Y₂AgAu₆ in #12; ML-r2SCAN meta-GGA; interband contribution to ε_2 at 1.25 eV 25
Sc₃Ge₄Al₈ in #225; ML-r2SCAN meta-GGA; interband contribution to ε_2 at 1.25 eV 44
Zn₁₆Co₃Au₁₉ in #35; ML-r2SCAN meta-GGA; interband contribution to ε_2 at 1.25 eV 35
Al₂InCu₁₂Au₁₅ in #123; ML-r2SCAN meta-GGA; interband contribution to ε_2 at 1.25 eV 6.0
Sc₃Au₂In in #123; ML-r2SCAN meta-GGA; interband contribution to ε_2 at 1.25 eV 16
GaGe₂Te₄ in #223; ML-r2SCAN+rVV10; interband contribution to ε_2 at 1.25 eV 9
CaLa2Ru in C2/m; ML-r2SCAN meta-GGA; interband contribution to ε_2 at 1.25 eV 25
Sc₃HfZr in #186; ML-r2SCAN meta-GGA; interband contribution to ε_2 at 1.25 eV 28